However they are worded, all statements below give machine-learned estimates of the named method's results, not calculations or measurements. Some random noise has been added.

For the work of separation (relaxed separated slabs minus the joined interface, per unit area, with the impurity on its preferred side) for V(110)/LaAlO3(11-20) (rhombohedral perovskite structure) with C at a coverage of 1/4 ML between film and substrate (remark: not checked against measurements), the surrogate r2SCAN value is 2.0 J/m².
Turning to NiAl(110) on WSi-ended W5Si3-type W5Si3(110) with Cr at 9.7 atoms per nm² between them (remark: not checked against measurements), the surrogate r2SCAN work of separation (relaxed separated slabs minus the joined interface, per unit area, with the impurity on its preferred side) amounts to 3.08 J/m2.
For the TiN(001)/TaN(10-11) (ε-TaN structure) stack with H at an areal density of 7.2 nm^-2 between the layers (remark: not checked against measurements), the interfacial work of separation expected from surrogate r2SCAN is 0.68 J/m².
The surrogate r2SCAN value of the separation energy per unit area (after relaxation, impurity kept on the side that minimizes the energy) for a film of Cu(001) on HfSiO4(101) (zircon structure) with 12.9 S atoms per square nanometre at the interface (remark: not checked against measurements) is 0.03 J/m2.
Surrogate r2SCAN+rVV10 interfacial work of separation (both surfaces relaxed, impurity retained by the one that binds it more strongly) for Au(111) bonded to O-ended delafossite-type PtCoO2(0001) with 12.5 atoms/nm² of Zr in between (remark: this method has passed no lab check, and failed one on pairs that react): about 5.1 J/m².
